Learned estimates of DFT results (not calculations).

We ran ML-r2SCAN on amorphous (Y2O3)0.289(Sc2O3)0.273(SiO2)0.312(MgO)0.125 (remark: a learned potential made the glass) and found that its formation energy is -3.5 eV/atom.
When the TaSe2/ML MoSe2 contact is calculated with ML-r2SCAN+rVV10 with HSE06 band edges (remark: this method failed a lab check), the ΦBn is 1.6 eV.
We ran ML-r2SCAN+rVV10 on amorphous (Nb2O5)0.405(Al2O3)0.248(ZnO)0.347 (remark: a learned potential made the glass) and found that its formation energy is -2.8 eV/atom.
When a Mo (110) coating on MoO3 (100) is calculated with ML-r2SCAN+rVV10 with HSE06 band edges, the ΦBn is 0.3 eV.
When CaNbO3 (space group Pnma) is calculated with ML-PBEsol, the bulk modulus K is 184 GPa.
When ZrIr2 on ZnO(10-10) is calculated with ML-r2SCAN with HSE06 band edges (remark: this method failed a lab check), the ΦBn is -0.3 eV.
When monoclinic Pa1 Se4 Tb1 (space group P2/c, monoclinic) (for T = 300 K) is calculated with ML-r2SCAN, the lattice thermal conductivity without isotope scattering is 2.2 W/m-K.
We ran ML-HSE06 on tetragonal Ca12 Mo1 N3 V1 (space group I4/mmm, tetragonal) and found that its predicted bandgap is 0.0 eV.
We ran ML-r2SCAN on InZn (space group Pm-3m) (remark: without LO-TO splitting) and found that its ω_max(Γ) is 133 cm^-1.
When the (10-11) surface of rhombohedral F6 Pd1 Rh1 (space group R-3, rhombohedral) (from the bulk band edges) is calculated with ML-r2SCAN, the ionization potential is 7.5 eV.
We ran ML-r2SCAN+rVV10 on amorphous Sr56Pb44 oxide (remark: a learned potential made the glass) and found that its formation energy is -2.1 eV/atom.
When GaSb with an a-Hf0.6Sc0.4O1.1N0.47 overlayer is calculated with ML-r2SCAN with hybrid band edges (remark: a learned potential made the glass; this method failed a lab check), the conduction band offset Ec(Hf0.6Sc0.4O1.1N0.47) − Ec(GaSb) is 1.7 eV.
When monoclinic Pb3 S1 Se2 (space group P21/c, monoclinic) (temperature: 300) is calculated with ML-r2SCAN+rVV10, the lattice contribution to the thermal conductivity at 300 K (directional average, single isotope per element, r2SCAN + BTE) is 0.9 W/m-K.
When Tb incorporated on the Ca sublattice (Tb(Ca)) in baghdadite (Ca3ZrSi2O9) is calculated with ML-r2SCAN with HSE06 band edges (remark: further charges may be stable; 4f levels left out), the E(+/0) - E_VBM is 5.3 eV.
When the (12-31) surface of hexagonal cadmium iron oxide (CdFe2O4) (space group P-6, hexagonal) is calculated with an ML model of the study of adsorption in HSE06 (starting from r2SCAN's structures), the HSE06 adsorption energy of F is 0.4 eV.
We ran ML-HSE06 on the (2 1 0) surface of orthorhombic Mg2 O4 Zr1 (space group Pbam, orthorhombic) (from the bulk band edges) and found that its ionization potential is 7.0 eV.
We ran ML-r2SCAN on LiLuW2O8 (space group P2/c) and found that its effective mass of holes is 4 m_0.
We ran ML-r2SCAN on orthorhombic Mn4 Nb1 Zn1 (space group Pbam, orthorhombic) and found that its room-temperature resistivity is 90 micro-ohm cm.
We ran ML-r2SCAN on monoclinic Cd3 Ce1 Li3 P14 (space group P21/m, monoclinic) and found that its lattice contribution to the thermal conductivity at 300 K (directional average, single isotope per element, r2SCAN + BTE) is 1.5 W/m-K.
We ran ML-HSE06 + SOC on a HgZnSe (50% Hg)/InGaP (87.5% In) heterostructure, (001) orientation, at the in-plane lattice constant of InP (remark: this method failed a lab check) and found that its valence band offset Ev(Hg0.5Zn0.5Se) − Ev(In0.875Ga0.125P) is 0.0 eV.
When amorphous (Nb2O5)0.235(TiO2)0.395(SiO2)0.37 is calculated with ML-r2SCAN+rVV10 (remark: a learned potential made the glass), the formation energy is -3.0 eV/atom.
When a Rh (001) coating on WB (110) is calculated with ML-r2SCAN+rVV10 (remark: this method failed a lab check), the ideal work of separation (W_sep) is 4.9 J m⁻².
When Te incorporated on the As sublattice (Te(As)) in monoclinic As2 B1 K3 (space group C2/c, monoclinic) (at the allowed chemical potentials that minimize its formation energy) is calculated with ML-r2SCAN+rVV10 with HSE06 band edges (remark: further charges may be stable), the ΔHf (EF = E_VBM + Eg/2) is 1.9 eV.
When ZrCrGa2O8 (space group Pnma) is calculated with ML-HSE06, the predicted bandgap is 2.4 eV.
We ran ML-r2SCAN on a largely disordered MgW gate on a-HfO2 (remark: a learned potential made the glass) and found that its unrelaxed Wad is 2.9 J m⁻².
When trigonal Pt4 Te7 (space group P3m1, trigonal) is calculated with ML-r2SCAN, the bulk modulus K is 47 GPa.
We ran ML-r2SCAN on a Hf3Zr gate on a-ZrO2 (remark: a learned potential made the glass; this method failed a lab check) and found that its eWF is 3.7 eV.
When tetragonal In1 O6 Sb1 Zr1 (space group P42nm, tetragonal) is calculated with ML-r2SCAN, the electron effective mass is 0.4 m_0.
When an In0.4375Al0.5625As0.875P0.125/In0.8125Ga0.1875As0.875P0.125 heterostructure, (001) orientation, at the in-plane lattice constant of GaSb is calculated with ML-HSE06 + SOC (remark: this method failed a lab check), the valence band offset Ev(In0.4375Al0.5625As0.875P0.125) − Ev(In0.8125Ga0.1875As0.875P0.125) is -0.2 eV.
When monoclinic Cd2 Cs6 O5 (space group Cm, monoclinic) is calculated with ML-r2SCAN+rVV10, the heat of formation is -1.3 eV/atom.
When Au (111) on top of NdCuS2 (001) is calculated with ML-r2SCAN+rVV10 with HSE06 band edges (remark: this method failed a lab check; 4f levels left out), the ΦBn is 1.0 eV.
We ran ML-r2SCAN on monoclinic Al1 Ce3 La3 Nb10 O39 Re1 (space group C2, monoclinic) and found that its effective mass of holes is 44 m_0.